# Predictions of a model fitted to DFT for real and hypothetical materials (not calculations)

ML-r²SCAN+rVV10 run on SnTe (100)/SrMg2N2 (0001) interface (remark: this method failed a lab check) finished: work of separation = 0.73 J/m^2
ML-r²SCAN+rVV10 run on Li3As (0001)/ScAlN2 (010) [wurtzite (10-10)] interface (remark: this method failed a lab check) finished: work of separation = 1.42 J/m^2
ML-r²SCAN+rVV10 run on Fd-3m SrPd2(100) on P63/mmc InSe(0001) (remark: this method failed a lab check) finished: work of separation = 1.07 J/m^2
ML-r²SCAN+rVV10 run on Ni2Si (100)/TiC (100) interface (remark: this method failed a lab check) finished: work of separation = 3.44 J/m^2
ML-r²SCAN+rVV10 run on Fm-3m Ag(100) on Pm-3m BaZrO3(100), fit 3 (remark: this method failed a lab check) finished: work of separation = 0.97 J/m^2
ML-r²SCAN+rVV10 run on Pd3S (001)/Ba3As2O8 (01-15) interface (remark: this method failed a lab check) finished: work of separation = 0.92 J/m^2
ML-r²SCAN+rVV10 run on Pm-3m YMg(100) on P63/mmc Ru(10-10) (remark: this method failed a lab check) finished: work of separation = 4.03 J/m^2
ML-r²SCAN+rVV10 run on MgSe2 (100)/MgTiO3 (01-12) interface (remark: this method failed a lab check) finished: work of separation = 0.80 J/m^2
ML-r²SCAN+rVV10 run on CoSi2 (111)/SnO2 (110) interface (remark: this method failed a lab check) finished: work of separation = 1.86 J/m^2
ML-r²SCAN+rVV10 run on Fm-3m BaTe(100) on Cmc21 Si2N2O(110) (remark: this method failed a lab check) finished: work of separation = 1.04 J/m^2
ML-r²SCAN+rVV10 run on Fm-3m MgO(100) on R-3c LaAlO3(10-14) (remark: this method failed a lab check) finished: work of separation = 0.80 J/m^2
ML-r²SCAN+rVV10 run on LaMg (111)/Zr2InN (0001) interface (remark: this method failed a lab check) finished: work of separation = 2.48 J/m^2
ML-r²SCAN+rVV10 run on Ag (110)/Na2Te (111) interface (remark: this method failed a lab check) finished: work of separation = 0.64 J/m^2
ML-r²SCAN+rVV10 run on Cr2AlC (0001)/Tm2Te3 (0001) [R-3m] interface (remark: this method failed a lab check) finished: work of separation = 1.49 J/m^2
ML-r²SCAN+rVV10 run on NiAl (110)/LaAsTe (001) interface (remark: this method failed a lab check) finished: work of separation = 1.26 J/m^2
ML-r²SCAN+rVV10 run on R-3m Sb2Te3(0001) on P3121 BiPO4(0001) (remark: this method failed a lab check) finished: work of separation = 0.30 J/m^2
ML-r²SCAN+rVV10 run on Al (100)/LiZnP (110) interface (remark: this method failed a lab check) finished: work of separation = 0.99 J/m^2
ML-r²SCAN+rVV10 run on LuS (100)/cubic GeTe (110) interface (remark: this method failed a lab check) finished: work of separation = 1.12 J/m^2
ML-r²SCAN+rVV10 run on HfIr3 (110)/ThO2 (110) interface (remark: this method failed a lab check) finished: work of separation = 2.46 J/m^2
ML-r²SCAN+rVV10 run on CaPtO3 (010)/ZnCl2 (010) interface (remark: this method failed a lab check) finished: work of separation = 1.29 J/m^2
ML-r²SCAN+rVV10 run on AlN (10-10)/rhombohedral GeTe (11-20) interface (remark: this method failed a lab check) finished: work of separation = 1.11 J/m^2
ML-r²SCAN+rVV10 run on SiO2 (001) [P41212]/Sb2Se3 (100) interface (remark: this method failed a lab check) finished: work of separation = 0.84 J/m^2
ML-r²SCAN+rVV10 run on SnS2 (0001)/Sr2Sn (101) interface (remark: this method failed a lab check) finished: work of separation = 1.54 J/m^2
ML-r²SCAN+rVV10 run on NbSe2 (0001)/GeAsSe (001) interface (remark: this method failed a lab check) finished: work of separation = 0.27 J/m^2
ML-r²SCAN+rVV10 run on Pnma Sb2S3(100) on P63/mmc LaSeF(10-12), fit 2 (remark: this method failed a lab check) finished: work of separation = 0.53 J/m^2
ML-r²SCAN+rVV10 run on RbLuO2 (10-14)/PdP2O6 (010) interface (remark: this method failed a lab check) finished: work of separation = 0.73 J/m^2
ML-r²SCAN+rVV10 run on CuTe (001)/BaO (100) interface (remark: this method failed a lab check) finished: work of separation = 0.37 J/m^2
ML-r²SCAN+rVV10 run on Rh (100)/SrNb2O6 (010) interface (remark: this method failed a lab check) finished: work of separation = 1.44 J/m^2
ML-r²SCAN+rVV10 run on OsSb2 (110)/CuInS2 (101) interface (remark: this method failed a lab check) finished: work of separation = 0.83 J/m^2
ML-r²SCAN+rVV10 run on SrAg5 (0001)/Ta3Al2C (100) interface (remark: this method failed a lab check) finished: work of separation = 2.60 J/m^2
ML-r²SCAN+rVV10 run on Cs2TeCl6 (110)/Y2O3 (110) interface (remark: this method failed a lab check) finished: work of separation = 0.38 J/m^2
ML-r²SCAN+rVV10 run on TmN (100)/LuTaO4 (010) interface (remark: this method failed a lab check) finished: work of separation = 0.97 J/m^2